Estimates, from a fitted model

Columns: ML-estimated Young's modulus [GPa]; ML-estimated rigidity [GPa]
BeLi 49 22
Au3Mo4Ba3N8 130 49
YSbO2 110 41
MoRhSb 160 57
Cu2Si 140 53
Ge4.008As2.77P0.15 80 34
Ti0.3V0.7Fe 210 80
La0.3Ho2.7NbO7 190 78
Pt2Sm2S5 100 41
MnCoCr 220 90
Zr3GeC2 280 120
NbHo2.7Gd0.3O7 200 79
Yb0.09V0.91Si 280 110
Tm2Ni1.068Cu0.712In 110 40
Ti0.1Zr0.9N 390 160
Mn2C 260 100